| crystal | symmetry | theory | result |
|---|---|---|---|
| AlSiSe₃ | #162 | ML-r2SCAN+rVV10 | hole effective mass m_h* 0.97 m₀ |
| Sr₄ZrCr₂O₁₂ | #11 | ML-r²SCAN | hole effective mass m_h* 5.1 m₀ |
| ScV₅O₁₄ | #85 | ML-r2SCAN+U | hole effective mass m_h* 4.7 m₀ |
| Rb₂YAcS₄ | #10 | ML-r2SCAN+rVV10 | hole effective mass m_h* 1.19 m₀ |
| Na₄Y₂B₃AuO₁₁ | #141 | ML-r2SCAN, without spin-orbit coupling, averaged at 300 K, over all directions | direction-averaged hole mass 3.12 m₀ |
| BaLaCuSe₂S | #63 | ML-r2SCAN+rVV10 | hole effective mass m_h* 1.36 m₀ |
| Ge₂Si₂O₇ | #4 | ML-r²SCAN | hole effective mass m_h* 5.4 m₀ |
| ZnInOH₃ | #38 | ML-r2SCAN+rVV10, averaged at 300 K | direction-averaged hole mass 0.74 m₀ |
| C₁₃H₁₆N₆O | #2 | ML-r2SCAN+rVV10 | hole effective mass m_h* 8.9 m₀ |
| Lu₂MnSe₄ | #227 | ML-r2SCAN+rVV10 | hole effective mass m_h* 0.82 m₀ |
| Li₂Cr₂O₇ | #12 | ML-r2SCAN+rVV10 | hole effective mass m_h* 4.3 m₀ |
| C15Ag10F3N5O2 | P-1 | ML-r2SCAN+rVV10 | hole effective mass m_h* 2.03 m₀ |